Estimates for ideal, clean interfaces

1. RbO(001) [Immm] covered by BaS(100) [Fm3̄m]: ML-r²SCAN+rVV10 work of separation 0.19 J/m²
2. SnO(001) [P4/nmm] covered by Mg(101̄0) [P6₃/mmc]: ML-r²SCAN+rVV10 (remark: this method failed a lab check: work of separation) work of separation 0.39 J/m²
3. SnNb₂O₆(100) [C2/c] covered by TiIr₃(100) [Pm3̄m]: ML-r²SCAN+rVV10 (remark: this method failed a lab check: work of separation) work of separation 1.39 J/m²
4. Hf₂S(0001) [P6₃/mmc] covered by Sc₃InN(111) [Pm3̄m]: ML-r²SCAN+rVV10 work of separation 3.67 J/m²
5. RbAu(110) [Pm3̄m] covered by V₂GaC(0001) [P6₃/mmc]: ML-r²SCAN+rVV10 (remark: this method failed a lab check: work of separation) work of separation 1.64 J/m²
6. NaF(100) [Fm3̄m] covered by RuO₂(110) [P4₂/mnm]: ML-r²SCAN+rVV10 (remark: this method failed a lab check: work of separation) work of separation 0.67 J/m²
7. Sb(011̄5) [R3̄m] covered by Pd(110) [Fm3̄m]: ML-r²SCAN+rVV10 work of separation 3.19 J/m²
8. AgCl(100) [Fm3̄m] covered by Cu₃NbS₄(100) [P4̄3m]: ML-r²SCAN+rVV10 work of separation 0.87 J/m²
9. Zn(0001) [P6₃/mmc] covered by Mg(0001) [P6₃/mmc]: ML-r²SCAN+rVV10 work of separation 1.24 J/m²
10. PtSe₂(0001) [P3̄m1] covered by Cu(111) [Fm3̄m]: ML-r²SCAN+rVV10 work of separation 1.28 J/m²
11. PtCoO₂(0001) [R3̄m] covered by CuAl₂(110) [I4/mcm]: ML-r²SCAN+rVV10 work of separation 6.62 J/m²
12. Cmce CoGe2(110) on P63/mmc Mg(10-11): ML-r²SCAN+rVV10 work of separation 2.22 J/m²